Approximate values: calculated results with some random noise added.

Within the approximate DFT-HSE06 approximation, the binding energy E_b (energy cost of separating the pair) for neutral pair from neutral constituents for a nearest-neighbor P_Ge–Al_Ge pair in germanium-I takes the value 1.64 eV.
In this work, the binding energy E_b (energy cost of separating the pair) for neutral pair from neutral constituents for a nearest-neighbor Zn_Ga–Mn_Ga pair in wurtzite gallium mononitride at the approximate DFT-HSE06 level is about 1.1 eV.
The predicted binding energy E_b (energy cost of separating the pair) for neutral pair from neutral constituents for a nearest-neighbor V_Zr–Ge_Zr pair in monoclinic zirconium(IV) oxide (remark: the host may rearrange around Ge_Zr–v_Zr(0); the host may rearrange around v_Zr(0); v_Zr can rearrange into a lower defect), using approximate DFT-HSE06, is 1.23 eV.
The binding energy E_b (energy cost of separating the pair) for neutral pair from neutral constituents for a nearest-neighbor B_Ga–Al_Ga pair in α-gallium mononitride, according to approximate DFT-HSE06, is about 0.9 eV.
For a nearest-neighbor S_As–As_Ga pair in zinc blende gallium monoarsenide (#216), the binding energy E_b (energy cost of separating the pair) for neutral pair from neutral constituents at the approximate DFT-HSE06 level of theory is about 0.4 eV.
The binding energy E_b (energy cost of separating the pair) for neutral pair from neutral constituents that approximate DFT-HSE06 assigns to a nearest-neighbor Cl_O–Al_Ga pair in β-gallium sesquioxide (#12) is -0.4 eV.
